rhombohedral RbDyO$_2$ (10$\bar{1}$4) on top of tetragonal Ba$_2$CaWO$_6$ (112) | ML-r2SCAN+rVV10 with HSE06 band edges (remark: 4f levels left out) | valence band lineup (RbDyO$_2$ measured from Ba$_2$CaWO$_6$) 0.8 eV
ZrGa$_2$ in contact with AlAs (110) | ML-r2SCAN with HSE06 band edges (remark: this method failed a lab check) | Φ$_{Bn}$ 0.7 eV
amorphous Ta$_{0.48}$Bi$_{0.29}$B$_{0.12}$Nb$_{0.11}$O$_{2.09}$ | ML-DFT-r2SCAN (remark: a learned potential made the glass) | static dielectric constant ε$_0$ 21
KGdW2O8 (C2/c), (20-1) surface, from the bulk band edges | ML-DFT-r2SCAN | ionization energy 7.4 eV